Estimates, from a fitted model

# ML-estimated bandgap [electron volts]; ML-estimated volume per atom [Å³]; ML-estimated energy of formation [eV/atom]
GdMgCuSe3 | 1.90 22.0 -1.43
Ho0.92Cr0.08I3 | 2.64 41.2 -1.49
BaZnTeO | 2.64 24.8 -1.87
PtLa2Se4O16 | 3.07 14.57 -1.53
Gd2SN0.01O1.99 | 4.60 17.16 -3.62
KHoFeTe2S | 0.96 28.6 -1.22
Cu2SiO4 | 2.60 10.56 -1.79
EuSeO4 | 3.06 14.06 -2.12
SrNdLiTe3 [Pnma] | 1.98 31.6 -1.63
CaFBiSe2 | 0.79 23.6 -1.80
CsH4C4Cl2O3Br | 4.74 16.15 -0.79
K2NbClO7 | 4.10 15.97 -1.56
ZrBiAgO4 | 2.80 14.29 -2.07
Ce0.95Ho0.05OSbSe2 | 0.59 23.1 -1.79
Bi2Br4O13 | 3.87 15.46 -0.29
MgCa2P2 | 2.07 23.7 -1.21
Li2PbBr6 | 2.42 28.4 -1.17
HfGe2S6 | 2.38 23.4 -0.86
La0.99Ce0.01I3 | 3.26 38.4 -1.77
BeAg2GeTe4 | 0.95 27.8 -0.17
BaAl2Si3O10 [P2_1/m] | 7.43 12.87 -3.35
Ba3Mn2O7 | 1.67 14.70 -2.63
Nd8InS6F15 | 3.66 16.37 -3.58
ZrPCl [R-3m] | 1.42 23.0 -1.70
Hf0.03Zr0.97SiO4 | 7.09 10.89 -3.53
RbHg4Ga5S12 | 2.56 23.6 -0.73
TlAgIn2SiS6 | 2.41 24.2 -0.66
Zn2GeSe4 [Pnma] | 2.00 24.0 -0.64
GaBr3O9 | 4.85 14.77 -0.33
Sr3Ca0.75Ba0.25CoO6 | 1.58 14.16 -2.65
Sc1.96Lu0.04NCl3 [C2/m] | 2.96 20.1 -2.35
Ti0.97V0.03Se2 | 0.07 21.7 -1.20